Surrogate-model predictions

## Hf1 O2 (Pca2_1, no. 29), vacancy-assisted diffusion of substitutional In on Hf sites, polar orthorhombic, 5- charge state
ML-estimated r2SCAN meta-GGA results
migration barrier: 2.41 eV

## 4H-SiC, Ta dopant on a C site next to an As dopant on a Si site
estimated HSE06 hybrid DFT results
remark: shallow levels aren't counted
(+1/+2) charge transition level above the VBM: 1.97 eV